Estimated by a model fitted to DFT

dirhodium phosphide (111)/tin(101) interface
functional: ML-estimated r2SCAN+rVV10
interfacial work of separation: 2.25 J/m^2

tantalum(110)/zirconium monogermanide (010) interface
functional: ML-estimated r2SCAN+rVV10
interfacial work of separation: 3.58 J/m^2

V3B4(110)/dimolybdenum nitride (001) interface
functional: ML-estimated r2SCAN+rVV10
interfacial work of separation: 4.53 J/m^2

dysprosium(0001)/La4Ti3O12(01-12) interface
functional: ML-estimated r2SCAN+rVV10
remark: this method failed a lab check: work of separation
interfacial work of separation: 2.02 J/m^2